TiPt5Al (P4/mmm), (113) surface by ML-GGA-PBEsol => E_vac − E_F 5.2 eV
Rh7Ir2Ga7V35 (Cmme, no. 67), (110)-oriented surface by ML-r2SCAN meta-GGA => E_vac − E_F 4.2 eV
Eu3O (P6322, no. 182), (10-11)-oriented surface by ML-r2SCAN+rVV10 => E_vac − E_F 2.5 eV
Sn4CaSrAs4 (P-3m1, no. 164), (10-10)-oriented surface by ML-r2SCAN meta-GGA => E_vac − E_F 3.7 eV
lithium hexaboride (Pm-3m, no. 221), (110)-oriented surface by ML-r2SCAN meta-GGA => E_vac − E_F 4.9 eV
Au3Ga3CrHf (P4/mmm, no. 123), (111)-oriented surface by ML-r2SCAN meta-GGA => E_vac − E_F 4.4 eV
RuFeAl6 (R3, no. 146), (3-1-21)-oriented surface by ML-r2SCAN meta-GGA => E_vac − E_F 4.2 eV
Fe3SnMo7C2 (Pm-3n), (110) surface by ML-r2SCAN meta-GGA => E_vac − E_F 4.3 eV
Cu3Ti (Pm-3m, no. 221), (211)-oriented surface by ML-r2SCAN meta-GGA => E_vac − E_F 4.2 eV
Sc3GeS2 (C2/m), (131) surface by ML-r2SCAN+rVV10 => E_vac − E_F 3.4 eV
Ir2Ge5 (C2/c, no. 15), (100)-oriented surface by ML-r2SCAN meta-GGA => E_vac − E_F 4.6 eV
Al3Se (R-3m, no. 166), (01-15)-oriented surface by ML-r2SCAN+rVV10 => E_vac − E_F 4.1 eV
SnZrCu2 (P63/mmc, no. 194), (0001)-oriented surface by ML-GGA-PBEsol => E_vac − E_F 4.4 eV
SnPt7Sb2 (I4/mmm, no. 139), (101)-oriented surface by ML-r2SCAN meta-GGA => E_vac − E_F 4.8 eV
Mo8Fe (I4/mmm, no. 139), (301)-oriented surface by ML-r2SCAN meta-GGA => E_vac − E_F 4.6 eV
Pd2Ta3S2 (R-3m, no. 166), (0001)-oriented surface by ML-r2SCAN+rVV10 => E_vac − E_F 4.7 eV